# Approximate values from a learned model for materials that may not exist (not simulated directly)

ML-r²SCAN run on ScRh₃ on top of InP(001) finished: interface energy = -0.6 J/m²
ML-r²SCAN run on NbZn₃ on top of 6H-SiC(0001̄) finished: interface energy = 1.7 J/m²
ML-r²SCAN run on Sn on AlN(000-1) finished: interface energy = 1.8 J/m²
ML-r²SCAN run on Zr₅Ge₃ on top of AlGaAs₂(001) finished: interface energy = 0.2 J/m²
ML-r²SCAN run on ZrVSi on Ge(111) finished: interface energy = 0.4 J/m²
ML-r²SCAN run on Sc₃RuC₄ on top of AlGaN₂(0001̄) finished: interface energy = 0.1 J/m²
ML-r²SCAN run on ZrOs on top of ZnO(0001̄) finished: interface energy = -1.5 J/m²
ML-r²SCAN run on TiZn₃ on top of Si(111) finished: interface energy = 0.6 J/m²